Estimated by a model fitted to DFT

monoclinic HfO2, substitutional Fe on the Hf sublattice paired with Mn in place of one Hf atom by ML-HSE06 → binding energy for all-neutral constituents 0.38 eV
4H-SiC (P63mc), lanthanum substituting for silicon next to substitutional phosphorus on the carbon sublattice by surrogate HSE06 → energy gain upon La_Si(+1) + P_C(+1) → La_Si–P_C(+2) -0.05 eV
monoclinic ZrO2, single N interstitial as a nearest neighbour of Si substituting for Zr by surrogate HSE06 (remark: shallow levels aren't counted) → transition level for +2/+1 relative to the VBM 2.21 eV
theta-Al2O3, Cl_O-Na_Al pair by surrogate HSE06 → binding energy of the -1 complex 1.79 eV
HfZrO4 (Pc), first-neighbour pair formed by the S-on-O substitution and substitutional Mg on the Zr site, an ordered alloy by surrogate HSE06 (remark: shallow levels aren't counted) → thermodynamic +4/+2 level above the valence band 1.63 eV
wurtzite AlN (P63mc), complex of the nitrogen vacancy and a lithium atom at an interstitial site by surrogate HSE06 (remark: shallow levels aren't counted) → (+4/+2) level measured from the valence band maximum 0.35 eV
rutile GeO2 (P42/mnm), Ga-on-Ge substitution in the first coordination shell of interstitial Fe by ML-estimated HSE06 → charge-conserving binding energy for Ga_Ge(-1) + Fe_i(+2) → Ga_Ge–Fe_i(+1) 1.14 eV
β-Ga2O3, Ge occupying one Ga site paired with one As atom in place of a host Ga atom at nearest-neighbour distance by ML-estimated HSE06 → binding energy (positive if they attract) (As_Ga(0) + Ge_Ga(+1) → As_Ga–Ge_Ga(+1)) 0.04 eV